Estimated by a model fitted to DFT

| Formula | Space group | Case | Theory | Result |
|---|---|---|---|---|
| GaAs | F-43m | Hf migration by the interstitial mechanism, zinc-blende, charge +1 | estimated r2SCAN | migration enthalpy 2.01 eV |
| BeO | P63mc | Cu_int^-1, wurtzite | ML-predicted HSE06 | long-range migration barrier 0.72 eV |
| rhombohedral YOF | - | Br atom at an interstitial site [-1] | ML-estimated r2SCAN | migration barrier 1.24 eV |
| TiC | - | Pt_C–V_C complex, rock-salt | surrogate r2SCAN | kinetic barrier to long-range diffusion 4.54 eV |